Estimates, from a fitted model

Table. ML-estimated volume per atom [Å³].
K14CoGe16 | 31.3
NaSn4As3O12 | 14.76
Fe3Rh | 12.90
Tl2Re6Se11 | 22.7
Cu2Si2H5SN5O5 | 11.14
Cs2Li6Ru2Se7 | 25.0
Ca0.1Fe0.9 | 13.59
BaC6O4N2H6 | 11.00
LiCuPO4 | 10.32
potassium orthophosphate | 16.42
Sr3As3.92P0.08 | 28.5
NiH4Pt6O2F2 | 10.88
Sr2CoSbO6 | 12.24
Ta2Rb2P7HO24 | 14.71
Zn12Ti3N8 | 11.98
Ba3La2S6 | 29.0
Sm2SrS2Te2O14 | 14.29
orthorhombic KNb3VBr11 (Pnma, no. 62) | 27.2
Ho4Se3S4 | 23.7
KCaTa3O9 | 13.72
Rb0.06Cs1.94GeCl6 | 29.7
Tb3InFeS7 | 21.2
Be0.95H4Co0.05Cl3O | 15.14
K2NaAlCl6 | 25.3